At the ML-r²SCAN level, the (114) surface plane of tetragonal Bi2NNb3 [I4/mmm, No. 139] shows an electron work function of 4.0 eV.

According to ML-r²SCAN, hexagonal CoSc2Ti [P63/mmc, No. 194] has an unscreened plasma frequency of 2.3 eV.

At the ML model of the study of a defect (r2SCAN, against HSE06's band edges) level, a hydrogen interstitial in monoclinic Ba2O3Zn [C2/c, No. 15] (remark: further charges may be stable) shows a defect formation energy E_f (EF at midgap, most favorable chemical potentials) of 0.9 eV.

At the ML-PBEsol level, the (010) surface plane of orthorhombic B3CrTi [Cmcm, No. 63] shows an electron work function of 4.4 eV.